Estimates, from a fitted model

# ML-estimated band gap [electron volts]; ML-estimated total thermal conductivity [W/(m K)]
SrAl₂TlSbTe₆ 1.2 0.380
K₂Mg₃(SeO₃)₄ 5.4 1.86
Li₂Sn₀.₄₁Ge₀.₅₉S₃ 3.0 2.96
RbTbCdTe₃ 1.8 0.76
F2 6.1 2.33
Ta₄InO₈ 0.44 2.60
Ba₃GeBr₂ 1.0 0.80
Ag2ZrCl2(SeO3)2 3.2 0.73
Mn0.98Co0.02Se 3.1 3.95
Sr₆Ta₁.₈₄Nb₀.₁₆O₁₁ 4.4 1.78
Y₂SnTe₄ 0.62 0.97
GeSb₄Se₇ 0.79 0.73
Cu₀.₈₈Ag₀.₁₂AuSe₄ 0.56 1.44
Cd0.3Hg0.7BrCl 3.4 0.400
Ba2TiPdO6 1.8 3.24
HfTeO 1.2 3.92
KCe(ClO₃)₄ 4.0 1.65
Dy3Al0.125Y0.375GeS7 2.4 1.09
InAs₀.₉₇N₀.₀₃ 0.35 11.9
Rb₂PdBr₄ (rubidium tetrabromopalladate) 1.8 0.95
Na₂Gd₁.₄Tm₀.₆Ti₃O₁₀ 3.5 1.54
Pb₀.₃₆Cd₀.₀₄Ca₀.₃Sr₀.₃MoO₄ 3.4 1.78
ZnHg₃.₆Be₀.₄S₅ 1.3 0.75
Mg₀.₉₄Co₀.₀₆O 5.0 13.4